Estimates, from a fitted model

Meanwhile, the ML-estimated band gap energy of PSe11Ta2Tl3 is 1.8 electronvolts.
Meanwhile, the ML-estimated band gap energy of P2_1/c RuAsS0.9Se0.1 is 1.1 electronvolts.
Meanwhile, the ML-estimated band gap energy of the calcium erbium oxide CaEr2O4 is 5.6 electronvolts.
Meanwhile, the ML-estimated band gap energy of HoAlFeNiO5 is 2.7 electronvolts.
Meanwhile, the ML-estimated band gap energy of Sr12MnTe10O4 is 2.3 electronvolts.
Meanwhile, the ML-estimated band gap energy of Li2GePbO4 is 2.4 electronvolts.
Meanwhile, the ML-estimated band gap energy of Cs3Sb0.91Bi1.09Cl9 is 2.4 electronvolts.
Meanwhile, the ML-estimated band gap energy of Sr6Gd4Ta3Sb3O24 is 2.8 electronvolts.
Meanwhile, the ML-estimated band gap energy of R3m Zn0.1Hg0.9Te is 0.13 electronvolts.
Meanwhile, the ML-estimated band gap energy of Sc3FeMo2O11 is 1.5 electronvolts.
Meanwhile, the ML-estimated band gap energy of P-43n Na4Be3P3ClO12 is 6.7 electronvolts.
Meanwhile, the ML-estimated band gap energy of Rb6Cr2Ag3I3Cl12 is 1.8 electronvolts.